Estimates, from a fitted model

For each compound: ML-estimated shear wave velocity [km/s]; ML-estimated thermal conductivity κ [W/(m K)]
MgInAgS3 = 2.01 1.06
Ba2Y3InGa2S11 = 2.54 0.99
Sr0.42Ni4Sn0.88S11.12 = 3.02 3.56
Ti0.7Pb0.3O2 = 3.60 5.4
P42/nmc Na5TlS4 = 2.02 1.29
Ce9Ni = 1.35 3.23
YAlPb2Se5 = 1.91 0.52
Sr2Zn4AgB = 2.32 20.3
F-43m HfMnSb = 2.33 9.9
NaTi0.2AlSi1.8O6 = 5.0 5.0
Al0.9Fe0.1Br3 = 1.25 1.16
Mg2.98Y0.02Sb2 = 1.97 1.60
CrSe8W4 = 2.06 4.99
Eu0.42Ni4Sb8.79Sn3.21 = 2.34 13.4
NaFe0.34Cu0.66As = 2.14 2.47